ML estimates for possibly hypothetical materials (not simulated directly)

amorphous SiO2/HfO2 with an oxide layer of 50% B and 50% Li was studied in ML-r2SCAN (remark: a learned potential made the glass; this method failed a lab check; the HfO2 is largely crystalline), where its V_t shift equals -0.71 V.
Within ML-r2SCAN, amorphous SiO2/HfO2 with an oxide layer of 75% Tl and 25% Sn (remark: a learned potential made the glass; this method failed a lab check; the HfO2 is largely crystalline) is found to have a V_t shift of -0.96 V.
Within ML-r2SCAN, an amorphous SiO₂/HfO₂ stack with an oxide layer whose cations are 75% sodium and 25% tantalum (remark: a learned potential made the glass; this method failed a lab check; the HfO2 is largely crystalline) is found to have a V_t shift of -1.33 V.
an amorphous SiO₂/HfO₂ stack with an oxide layer whose cations are 75% protactinium and 25% cerium was studied in ML-r2SCAN (remark: a learned potential made the glass; this method failed a lab check; the HfO2 is largely crystalline), where its V_t shift equals -0.37 V.
an amorphous SiO₂/HfO₂ stack with an oxide layer whose cations are 50% boron and 50% titanium was studied in ML-r2SCAN (remark: a learned potential made the glass; this method failed a lab check; the HfO2 is largely crystalline), where its V_t shift equals -0.11 V.
Within ML-r2SCAN, an amorphous SiO₂/HfO₂ stack with an oxide layer whose cations are 75% tungsten and 25% silver (remark: a learned potential made the glass; this method failed a lab check; the HfO2 is largely crystalline) is found to have a V_t shift of -0.52 V.
amorphous SiO2/HfO2 with an oxide layer of 50% Ga and 50% Ge was studied in ML-r2SCAN (remark: a learned potential made the glass; this method failed a lab check; the HfO2 is largely crystalline), where its V_t shift equals 0.07 V.
Within ML-r2SCAN, an amorphous SiO₂/HfO₂ stack with an oxide layer whose cations are 75% bismuth and 25% tin (remark: a learned potential made the glass; this method failed a lab check; the HfO2 is largely crystalline) is found to have a V_t shift of -0.54 V.
amorphous SiO2/HfO2 with an oxide layer of 50% Li and 50% Y, at 10.9×10¹⁴ cations/cm² was studied in ML-r2SCAN (remark: a learned potential made the glass; this method failed a lab check; the HfO2 is largely crystalline), where its V_t shift equals -0.67 V.
an amorphous SiO₂/HfO₂ stack with an oxide layer whose cations are 50% radium and 50% thorium was studied in ML-r2SCAN (remark: a learned potential made the glass; this method failed a lab check; the HfO2 is largely crystalline), where its V_t shift equals -0.79 V.
an amorphous SiO₂/HfO₂ stack with an oxide layer whose cations are 50% lanthanum and 50% thulium was studied in ML-r2SCAN (remark: a learned potential made the glass; this method failed a lab check; the HfO2 is largely crystalline), where its V_t shift equals -0.46 V.
the amorphous SiO₂/HfO₂ interface with 10.9×10¹⁴ cations per cm² (50% Ac, 50% Nb) added as an oxide layer was studied in ML-r2SCAN (remark: a learned potential made the glass; this method failed a lab check; the HfO2 is largely crystalline), where its V_t shift equals -0.39 V.
Within ML-r2SCAN, an amorphous SiO₂/HfO₂ stack with an oxide layer whose cations are 75% polonium and 25% thorium (remark: a learned potential made the glass; this method failed a lab check; the HfO2 is largely crystalline) is found to have a V_t shift of -0.82 V.
amorphous SiO2/HfO2 with an oxide layer of 50% Nb and 50% Yb was studied in ML-r2SCAN (remark: a learned potential made the glass; this method failed a lab check; the HfO2 is largely crystalline), where its V_t shift equals -0.08 V.
Within ML-r2SCAN, the amorphous SiO₂/HfO₂ interface with 3.6×10¹⁴ cations per cm² (50% Ca, 50% Sm) added as an oxide layer (remark: a learned potential made the glass; this method failed a lab check; the HfO2 is largely crystalline) is found to have a V_t shift of -0.72 V.
Within ML-r2SCAN, an amorphous SiO₂/HfO₂ stack with an oxide layer whose cations are 75% praseodymium and 25% dysprosium (remark: a learned potential made the glass; this method failed a lab check; the HfO2 is largely crystalline) is found to have a V_t shift of -0.56 V.